ML-HSE06 predicts that an As1 Ga1 Ge2 Si4(001) slab [No. 121] (from the bulk band edges) has a VBM depth below vacuum of 5.0 eV.
ML-HSE06 gives an As1 Br1 O4 Te1(100) slab [No. 85] (from the bulk band edges) a VBM depth below vacuum of 8.1 eV.
ML-HSE06 gives an Al1 Bi2 Cu1 Fe3 O9(101̄) slab [No. 4] (from the bulk band edges) a VBM depth below vacuum of 5.2 eV.
ML-r2SCAN predicts that an As3 Cl1 O4(100) slab [No. 13] (from the bulk band edges) has a VBM depth below vacuum of 7.0 eV.
ML-HSE06 gives the (111̄) surface of CaSe₂O₅ (calcium diselenite) [No. 14] (from the bulk band edges) a VBM depth below vacuum of 7.5 eV.
ML-r2SCAN gives a F11 Ga1 Hf2 K2(111) slab [No. 4] (from the bulk band edges) a VBM depth below vacuum of 6.7 eV.
ML-HSE06 gives a F6 Hf1 Sr1(110) slab [No. 67] (from the bulk band edges) a VBM depth below vacuum of 10.3 eV.
ML-r2SCAN predicts that an Ag1 Cd1 La1 Se3(100) slab [No. 11] (from the bulk band edges) has a VBM depth below vacuum of 5.7 eV.
ML-r2SCAN+U gives the (100) surface of CoSeO3·H2O [P21/c] (from the bulk band edges) a VBM depth below vacuum of 6.3 eV.
ML-HSE06 predicts that an As4 Ca1 Mg5(101̄0) slab [No. 164] (from the bulk band edges) has a VBM depth below vacuum of 4.2 eV.
ML-HSE06 predicts that an orthorhombic lead manganese tungstate(210) slab [No. 62] (from the bulk band edges) has a VBM depth below vacuum of 5.9 eV.
ML-HSE06 gives a Ca1 F1 Mn1 Sb1(101) slab [No. 129] (from the bulk band edges) a VBM depth below vacuum of 3.9 eV.
ML-r2SCAN gives the (20-25) surface of Sr3SnSeS3 [R3m] (from the bulk band edges) a VBM depth below vacuum of 3.8 eV.
ML-r2SCAN predicts that a K1 Nd1 O4 Ti1(001) slab [No. 129] (from the bulk band edges) (remark: 4f levels left out) has a VBM depth below vacuum of 4.2 eV.
ML-HSE06 predicts that the (100) surface of MgV2O6 [Pbca] (from the bulk band edges) has a VBM depth below vacuum of 10.0 eV.
ML-HSE06 predicts that a Se2 Sn1 Sr1(100) slab [No. 227] (from the bulk band edges) has a VBM depth below vacuum of 4.3 eV.
ML-r2SCAN predicts that the (110) surface of Rb2TlAsO3 [P213] (from the bulk band edges) has a VBM depth below vacuum of 4.1 eV.
ML-HSE06 gives an O3 Zn2(001) slab [No. 12] (from the bulk band edges) a VBM depth below vacuum of 7.1 eV.
ML-HSE06 predicts that a Cl9 K2 O2 Pr4(111) slab [No. 11] (from the bulk band edges) (remark: 4f levels left out) has a VBM depth below vacuum of 3.4 eV.
ML-HSE06 gives a C₈H₈Cl₂N₄(001) slab [No. 2] (from the bulk band edges) a VBM depth below vacuum of 6.6 eV.
ML-r2SCAN+U predicts that a Cs₂Ni(H₂P₂O₇)₂·2H₂O(001) slab [No. 2] (from the bulk band edges) has a VBM depth below vacuum of 7.1 eV.
ML-HSE06 predicts that a La2 Sr1 Te4(001) slab [No. 63] (from the bulk band edges) has a VBM depth below vacuum of 5.7 eV.
ML-r2SCAN predicts that the (010) surface of SmOF (samarium oxyfluoride) [No. 44] (from the bulk band edges) (remark: 4f levels left out) has a VBM depth below vacuum of 7.0 eV.
ML-HSE06 gives an Ag1 Cu2 S4 Ta1(110) slab [No. 111] (from the bulk band edges) a VBM depth below vacuum of 5.3 eV.